Provenance: each value below was estimated by a machine-learned model emulating the named method, and none was calculated or measured. Some random noise has been added.

For Pb(001) on N-terminated antiperovskite-type Ti₃AlN(001) with 12.6 atoms of B per square nanometre trapped beneath the film (remark: not checked against measurements), the ML-estimated r2SCAN film-substrate work of separation (including relaxation, with the impurity remaining on the surface where it is more stable) is 1.3 J/m².
When the K(110)-on-FeB-type TiSi(001) interface carrying Zr impurities at 8.5e14 cm⁻² (remark: not checked against measurements) is treated with ML-estimated r2SCAN, the relaxed separation work (lower of the values for leaving the impurity on the film or on the substrate) is about 0.47 J/m².
What does ML-estimated r2SCAN+rVV10 give for the work of separation (relaxed separated slabs minus the joined interface, per unit area, with the impurity on its preferred side) of the interface between Co(0001) and ZrO₂(001) (tetragonal zirconia type) containing 12.4 atoms/nm² of F (remark: this method failed a lab check: a work of adhesion's change between two substrates)? 0.5 J/m².
We consider TaN-terminated ε-Fe2N-type Ta₂N(101̄1) coated with Ba(110), with 12.7 atoms of Cl per square nanometre at the boundary (remark: this method has passed no lab check, and failed one on pairs that react), for which the ML-estimated r2SCAN+rVV10 film-substrate work of separation (including relaxation, with the impurity remaining on the surface where it is more stable) is about 0.7 J/m².
For the separation energy per unit area (after relaxation, impurity kept on the side that minimizes the energy) for Pd(111) on CrB-type VB(111) with 0.88 ML of F where the two meet (remark: this method has passed no lab check, and failed one on pairs that react), the ML-estimated r2SCAN+rVV10 value is about 0.39 J/m².
Our ML-estimated r2SCAN+rVV10 estimate of the work of separation after relaxation for Pd(001) in contact with BaO-terminated cubic perovskite-type BaTiO₃(001) across an interface containing P impurities at 1.1e15 cm⁻² (remark: this method failed a lab check: a work of adhesion's change between two substrates) is 0.91 J/m².
With ML-estimated r2SCAN, the work of separation after relaxation for a layer of Au(111) on a substrate of scheelite-type BaWO₄(001) with 9.5 C atoms per square nanometre sandwiched between them (remark: not checked against measurements) is 0.2 J/m².
If you need the work of separation (relaxed separated slabs minus the joined interface, per unit area, with the impurity on its preferred side) for a layer of Cd(0001) on a substrate of SiC(110) (zinc blende type) with 1.0e15 Al atoms per square centimetre sandwiched between them (remark: this method failed its lab check), ML-estimated r2SCAN+rVV10 gives about 1.46 J/m².
The ML-estimated r2SCAN functional places the work of separation for the Os(0001)/caesium chloride-type RuSi(110) boundary decorated with 4.8 atoms/nm² of S (remark: not checked against measurements) at about 0.8 J/m².
For a system consisting of a layer of Pt(001) on a substrate of O-terminated delafossite-type PdCoO₂(0001) with N at a dose of 7.3e14 cm^-2 sandwiched between them (remark: not checked against measurements), the ML-estimated r2SCAN relaxed work of adhesion is 0.11 J/m².
The ML-estimated r2SCAN prediction for the relaxed work of adhesion of Sn(100) on rock salt-type NbC(001) with 3.6 atoms/nm² of B between them (remark: not checked against measurements) is about 1.0 J/m².
ML-estimated r2SCAN+rVV10 work of separation (relaxed separated slabs minus the joined interface, per unit area, with the impurity on its preferred side) for the Ta(110)-on-rhombohedral trifluoride-type AlF₃(101̄0) interface carrying a sheet density of 1.0e15 H atoms per cm² (remark: this method failed a lab check: a work of adhesion's change between two substrates): about 0.9 J/m².
If ML-estimated r2SCAN is used for Mo-terminated A15-type Mo₃Si(001) covered first with F at 0.75 monolayer coverage and then with CoAl(110) (remark: not checked against measurements), the resulting relaxed film-substrate work of separation is about 1.0 J/m².
